Estimated by a model fitted to DFT

| crystal | system | functional | remark | result |
|---|---|---|---|---|
| hexagonal La2O3 | Mg on La's site next to N on O's site | estimated HSE06 | shallow levels aren't counted | +4/+3 charge-state transition energy above the VBM 1.51 eV |
| α-quartz SiO2 | nearest-neighbor pair of a copper interstitial and a Mg_Si substitution | ML-estimated HSE06 | shallow levels aren't counted | (-1/-3) level measured from the valence band maximum 7.49 eV |